Approximate values: calculated results with some random noise added.

In approximate HSE06 hybrid DFT, the top of the highest hop in which the guest moves associated with vacancy-assisted diffusion of substitutional beryllium on aluminum sites in θ-alumina (-4 charge state) (remark: The guest and the vacancy have formal charges of one sign, so they may repel, and be kept together only by the definition) is about 1.92 eV.
Note on Dy2O3(110) on top of RbHoO2(10-14): work of separation with approximate r2SCAN+rVV10 is 1.8 J/m².
Next is a complex of a fluorine substitutional on nitrogen and a silicon substitutional on gallium in gallium nitride, where approximate HSE06 hybrid DFT puts the transition level above valence band (+3/+1) at about 2.06 eV.
Here the segregation energy per defect for the Rh Σ9(114) GB with interstitial Si (site 2), interstitial B (site 3) and substitutional B (small-volume site) is given by approximate r2SCAN meta-GGA as about 0.3 eV.
Density functional theory with approximate HSE06 hybrid DFT puts the transition level below conduction band (+3/+2) for a complex of a hafnium substitutional on aluminum and an oxygen vacancy defect in rhombohedral perovskite lanthanum aluminate at about 2.16 eV.
For the lowest energy found relative to the nearest pair (charge 0, 4.11 Å apart) of a complex of a fluorine substitutional on oxygen and a magnesium substitutional on indium in bixbyite indium oxide (No. 206), approximate r2SCAN meta-GGA yields about 0.3 eV.
For reference, the approximate HSE06+SOC electron barrier from the first layer into the second for the junction between HgZnSe (Hg fraction 0.3125) and CdMgS (Cd fraction 0.4375) on InP(001) is about 0.84 eV.
Question: For a V2Ga5/4H-SiC(0001) stack (remark: this method failed its lab check), what is the electron barrier in approximate r2SCAN with HSE06 band edges? Answer: 0.88 eV.
